| Formula | Space group | Case | Theory | Remark | Result |
|---|---|---|---|---|---|
| Rh (elemental rhodium) | - | dilute Cu solute | ML-r²SCAN | - | enthalpy of solution from the pure element 0.30 eV |
| Ba3ZnBSb3 | P3, trigonal | (20-21) slab | ML-r2SCAN+rVV10 | - | surface energy γ 0.60 J/m2 |
| CuAsSe2 | Cc, monoclinic | - | ML-r2SCAN+rVV10 | - | estimated band gap E_g 0.20 eV |
| PdCu3/F-terminated diamond (001) metal-semiconductor junction | - | - | ML-r²SCAN | - | interface energy -2.70 J/m2 |
| Co7RuRh7W | Pmm2, orthorhombic | Rh and W on each other's sites, charge: 0 | ML-r²SCAN | - | ΔE for site exchange of a nearby atom pair -0.30 eV |
| junction between LaScO3 and LaxY1−xScO3 (x = 0.5), strained to BiAlO3 (001) | - | - | an ML model of a dielectric-dependent hybrid + spin-orbit coupling | this method failed a lab check | conduction band discontinuity ΔE_c (positive if higher in La0.5Y0.5ScO3) 0.15 eV |
| Ca4Al15Sb4As8Ir | Imm2, orthorhombic | - | ML-HSE06 | - | estimated band gap E_g 0.77 eV |
| P4/nmm CuMnAs(001) on I4/mmm Na3PaF8(001) | - | - | ML-r2SCAN+rVV10 with HSE06 band edges | this method failed a lab check | E_c − E_F at the interface 1.16 eV |
| InAs with an AlLuO3 overlayer | - | - | ML-r2SCAN with hybrid band edges | a learned potential made the glass; this method failed a lab check | conduction band discontinuity ΔE_c (positive if higher in AlLuO3) 3.46 eV |
| Hf2Ga/InP (110) metal-semiconductor junction | - | - | ML-r2SCAN with HSE06 band edges | this method failed a lab check | E_c − E_F at the interface 0.27 eV |
| Sr3BiN3 | P63/m | (11-23) surface, from the bulk band edges | ML-HSE06 | - | IP 3.26 eV |
| junction between β-AlxIn1−xGaO3 (x = 0.75) and β-Al1.25In0.25Ga0.5O3, strained to β-Al0.25In0.25Ga1.5O3 (001) | - | - | an ML model of a dielectric-dependent hybrid + spin-orbit coupling | this method failed a lab check | valence band discontinuity ΔE_v (positive if higher in β-Al0.75In0.25GaO3) 0.20 eV |
| CsSnSeS2 | P-1, triclinic | (012) slab | ML-r2SCAN+rVV10 | - | IP 4.99 eV |
| C8HCuN4O2 | P21/c, monoclinic | - | ML-HSE06 | - | estimated band gap E_g 1.46 eV |
| amorphous SiScOxNy (Si:Sc = 89:11, O:N = 83:17) | - | - | ML-r²SCAN | a learned potential made the glass | ΔE_form -2.60 eV/atom |
| Ni2TiSi | P63/mmc, hexagonal | (10-11) slab | ML-RPBE | - | E_ads(N) from RPBE -1.46 eV |